Values estimated by a neural network for possibly hypothetical materials (not first-principles results):

| Crystal | Symmetry | Functional | Result |
|---|---|---|---|
| monoclinic Ba2CoWO6 | No. 12 | ML-HSE06 | ε_∞ 4.48 |
| triclinic ordered Mg0.75Hg0.25Se | No. 1 | ML-r2SCANh | ε_∞ 5.00 |
| rhombohedral Gd7AlMo12O48 | No. 146 | ML-HSE06 | ε_∞ 2.85 |
| CuAlS2 | P-4m2 | ML-r²SCAN | optical dielectric constant calculated with r2SCAN 5.99 |
| monoclinic NbAlMo6P2O18 | No. 5 | ML-HSE06 | ε_∞ 5.03 |
| monoclinic LiLaP4O12 | No. 4 | ML-HSE06 | ε_∞ 2.52 |
| BaYbSnTe3 | P21/m | ML-HSE06 | ε_∞ 8.5 |
| monoclinic CaHfPd2O7 | No. 5 | ML-HSE06 | ε_∞ 6.04 |
| tetragonal NaCaBi | No. 129 | ML-r²SCAN | optical dielectric constant calculated with r2SCAN 8.6 |
| monoclinic SrS4O13 | No. 15 | ML-r²SCAN | ε_∞ 2.35 |
| trigonal Ba3Ge6O6(CN2)3N4 | No. 143 | ML-PBE0 | ε_∞ 3.21 |
| orthorhombic TiWO4 | No. 33 | ML-r2SCANh | ε_∞ 9.7 |
| tetragonal Bi2O2BrCl | No. 99 | ML-r²SCAN | optical dielectric constant calculated with r2SCAN 5.69 |
| Sc2WN4 | Pnma | ML-HSE06 | ε_∞ 6.60 |
| RbSe2Br5 | P21/m | ML-r²SCAN | ε_∞ 4.76 |
| tetragonal Sr2HfCr3Co6O22 | No. 122 | ML-HSE06 | ε_∞ 5.31 |
| rhombohedral Y6IrO12 | No. 148 | ML-HSE06 | ε_∞ 4.61 |
| tetragonal RbAcF4 | No. 123 | ML-HSE06 | ε_∞ 2.17 |
| monoclinic KTlIn2TeSe3 | No. 4 | ML-r²SCAN | optical dielectric constant calculated with r2SCAN 6.66 |
| monoclinic Al3Si33BC36 | No. 8 | ML-r²SCAN | optical dielectric constant calculated with r2SCAN 6.55 |
| rhombohedral Ba2ZnSeO6 | No. 166 | ML-r2SCANh | ε_∞ 3.85 |
| LuIn(BO3)2 | R-3 | ML-PBE0 | ε_∞ 3.20 |
| monoclinic SrTiGeO5 | No. 15 | ML-HSE06 | ε_∞ 3.98 |
| orthorhombic In24Nb2O41 | No. 16 | ML-r²SCAN | ε_∞ 4.49 |